Machine-learning estimates, not calculations

crystal & theory & remark & result \\
\hline
Ta$_2$C(0001) grown on Mo$_2$C(010) & estimated r2SCAN+rVV10 & - & separation work 5.34 J/m² \\
P63/mmc TiSe(10-10) on Pm-3m HoRh(111) & estimated r2SCAN+rVV10 & - & separation work 2.36 J/m² \\
ScAl$_3$(100) grown on RuGa$_2$(001) & estimated r2SCAN+rVV10 & this method failed a lab check: work of separation & separation work 2.98 J/m² \\
fcc Co(111) grown on MgBr$_2$(0001) & estimated r2SCAN+rVV10 & this method failed a lab check: work of separation & separation work 0.29 J/m² \\
Ta$_2$C(10$\bar{1}$0) grown on Mg$_2$NF(101) & estimated r2SCAN+rVV10 & this method failed a lab check: work of separation & separation work 1.78 J/m² \\
Ti$_2$O$_3$(0001) grown on WB$_2$(0001) & estimated r2SCAN+rVV10 & - & separation work 2.89 J/m² \\
Fm-3m Ba2MgWO6(110) on I-42d CuGaS2(101) & estimated r2SCAN+rVV10 & - & separation work 0.6 J/m² \\
Pnma Pt3Ge2(001) on R-3m MoB2(10-14) & estimated r2SCAN+rVV10 & - & separation work 2.49 J/m² \\
PtIn$_2$(111) grown on LaMg(110) & estimated r2SCAN+rVV10 & - & separation work 2.13 J/m² \\
LaPd$_3$(100) grown on CoSi(110) & estimated r2SCAN+rVV10 & - & separation work 3.55 J/m² \\
V$_3$Sn(111) grown on Cd(10$\bar{1}$1) & estimated r2SCAN+rVV10 & - & separation work 2.51 J/m² \\
LaPd$_3$(100) grown on TaS$_2$(0001) & estimated r2SCAN+rVV10 & - & separation work 2.09 J/m² \\
Pt(001)/Y-terminated aluminium diboride-type YB$_2$(11$\bar{2}$1) & estimated r2SCAN+rVV10 & this method has passed no lab check, and failed one on pairs that react & ideal work of separation (W$_{sep}$) 4.15 J/m² \\
Im-3m Mo(110) on Pm-3m TmAu(100) & estimated r2SCAN+rVV10 & - & separation work 3.38 J/m² \\
Pnma TiSi(110) on I41/amd TiO2(101) & estimated r2SCAN+rVV10 & this method failed a lab check: work of separation & separation work 1.2 J/m² \\
TiN(100) grown on Mo$_2$B(101) & estimated r2SCAN+rVV10 & - & separation work 2.58 J/m² \\